Neither calculated nor measured, every value below is a machine-learned model's estimate of what the named method would find. Some random noise has been added.

What does ML-r2SCAN give for the impurity-modified work of separation of CoAl(110) on B-ended ScB2(0001) (aluminium diboride structure) with 12.9 atoms of S per square nanometre trapped beneath the film (remark: not checked against measurements)? 0.97 J/m2.
For the pair binding strength (energy by which the neutral pair lies below its separate neutral constituents) of Ba substituting for Mo adjacent to an adsorbed Au atom in monolayer MoSe2, ML-HSE06 yields about 1.23 eV.
The ML-HSE06 functional places the trap binding energy (last interstitial only, all species neutral, positive if trapped) for the complex formed when the Li_i defect joins a vacancy with four Sb on neighbouring lattice sites in Ge at 0.91 eV.
Using ML-HSE06, we find that the binding energy for the nearest-neighbour configuration of the Cl interstitial and a single Au atom replacing Ge in germanium (remark: all defects neutral) is about 0.5 eV.
If ML-HSE06 is used for substitutional Ge on the Ti site and the W_Ti substitutional defect on neighbouring sites in anatase TiO2 (remark: all defects neutral), the resulting defect-pair binding energy is 0.4 eV.
For a pair of adjacent defects in silicon comprising the F_Si substitutional defect and S substituting for Si, the ML-HSE06 neutral-state binding energy is 2.50 eV.
For one Cu atom in an interstitial position at the interface of Mo3Ge on Si(001) (remark: an idealized interface), the ML-r2SCAN interfacial segregation energy is -1.6 eV.
If you need the relaxed interfacial work of separation for RuAl(110) on In2O3(110) (bixbyite structure) with B at 0.25 monolayer coverage trapped beneath the film (remark: this method failed a lab check: a work of adhesion's change between two substrates), ML-r2SCAN+rVV10 gives 2.9 J/m2.
The relaxed adhesion energy (work per area to split the interface, minimized over which surface keeps the impurity) obtained with ML-r2SCAN+rVV10 for Li(110) on B-ended TiB2(0001) (aluminium diboride structure) with Ti at a coverage of 0.22 ML where the two meet (remark: this method has passed no lab check, and failed one on pairs that react) is 3.9 J/m².
ML-HSE06 predicts the defect binding energy (pair and separate parts all uncharged, positive means bound) for the product of the Mn_i defect falling into the O vacancy in Al2O3 (C2/m) to be 3.7 eV.
